Calculated results with some random noise added

Compound	Space group	System	Theory	Remark	Result
HfZrO4	Pc	Sr substituting for Hf next to Ta at a Hf site, an ordered alloy	approximate HSE06	some electrons of Sr_Hf–Ta_Hf(-5) may be the host's own; Sr_Hf–Ta_Hf(-5) may not be converged; Sr_Hf–Ta_Hf(-6) can rearrange into a lower defect; some electrons of Sr_Hf–Ta_Hf(-6) may be the host's own; Sr_Hf–Ta_Hf(-6) may not be converged	transition level for -5/-6 relative to the VBM 5.52 eV
germanium	-	1NN complex of Bi substituting for Ge with a single Bi atom replacing Ge	approximate HSE06	-	transition level above valence band (+2/0) 0.83 eV